Neural-network predictions for real and hypothetical materials

Crystal & Symmetry & Method & Result \\
\hline
Ti-V-Co compound Ti5VCo4 & P4/mmm & ML-r²SCAN & volume 13.6 Å³ per atom \\
Ir2O2CN2 & P-3m1 & ML-r²SCAN & largest spin moment within a sphere 0.48 μB \\
orthorhombic NiSi(111) on top of cubic TaN(100) & - & ML-r²SCAN+rVV10 & contact potential 1.49 eV \\
AgRhO2 & P63/m & ML-r²SCAN+rVV10 & volume 13.1 Å³ per atom \\
V-Fe-Zn compound V3Fe3Zn4 & P-1 & ML-r²SCAN & cohesive energy 3.44 eV/atom \\
nickel palladium zinc silicide Ni2Pd3ZnSi4 & Pnnm & ML-r²SCAN & width of hyperbolic range 0.000 eV \\
W-Zn compound W8Zn & I4/mmm & ML-r²SCAN & bulk over shear modulus 2.07 \\
Ca3Sn2O7 & Cmc21 & ML-r²SCAN & electron mass (along c) 0.43 m_e \\
lutetium bismuth telluride Lu3Bi2Te & P-3m1 & ML-r²SCAN & width of hyperbolic range 0.000 eV \\
In3Cu4Ag2Po9Au6 & C2 & ML-r²SCAN+rVV10 & least unscreened plasma energy over polarisations 2.02 eV \\
P63/mmc Mg(0001) on P4/mmm FePt(100), fit 3 & - & ML-r²SCAN+rVV10 & contact potential -0.94 eV \\
Au2PdGaZn8Ba5 & Ima2 & ML-r²SCAN & reflectance (650 nm) 59.3 % \\